Rough figures, taken from calculations and perturbed at random

We ran approximate r2SCAN on Hf on Ti moving with a neighbouring V_Ti in charge state -4 in rutile TiO2 and found that its rate-limiting migration barrier (along [0 0 1]) is 2.29 eV.
When S on C's site next to interstitial C in 4H-SiC [P63mc] is calculated with approximate HSE06 (remark: S_C–C_i(0) has rearranged away from the named sites; S_C–C_i(-1) has rearranged away from the named sites), the thermodynamic charge transition level (0/-1) from the valence band is 2.99 eV.
We ran approximate HSE06 on carbon on the sulfur site in 2H-MoS2 [P63/mmc] and found that its transition level above valence band (0/-1) is 0.82 eV.
When C in place of one O atom next to Nb on the Zr site in monoclinic ZrO2 is calculated with approximate HSE06 (remark: the host may rearrange around C_O–Nb_Zr(+5); C_O–Nb_Zr(+5) may not be converged; the host may rearrange around C_O(+4)), the binding energy of the pair in charge state +5 is -0.42 eV.
We ran approximate HSE06 on the In monovacancy and the Cd-on-In substitution side by side in zinc-blende InP [F-43m] (remark: Cd_In–v_In(0) can rearrange into a lower defect; the host may rearrange around Cd_In–v_In(0); Cd_In–v_In can rearrange into a lower defect; v_In(0) can rearrange into a lower defect; the host may rearrange around v_In(0); v_In can rearrange into a lower defect) and found that its binding energy for all-neutral constituents is 2.24 eV.
We ran approximate HSE06 on an interstitial F atom in the first coordination shell of N at a site normally held by O in monoclinic HfO2 (remark: N_O–F_i(0) can rearrange into a lower defect; N_O–F_i can rearrange into a lower defect) and found that its transition level above valence band (0/-2) is 2.69 eV.
We ran approximate HSE06 on an empty Zn lattice site paired with a vacancy on the O sublattice at nearest-neighbour distance in InGaZnO4 [P2/m] (an ordered alloy) (remark: the host may rearrange around v_Zn(0)) and found that its fixed-charge binding energy for v_O(+2) + v_Zn(0) → v_O–v_Zn(+2) is 0.7 eV.
When Ga occupying one Si site with substitutional Zr on the Si site as its nearest neighbour in α-quartz SiO2 is calculated with approximate HSE06 (remark: the host may rearrange around Ga_Si–Zr_Si(+1)), the +1/0 level relative to the VBM is 0.42 eV.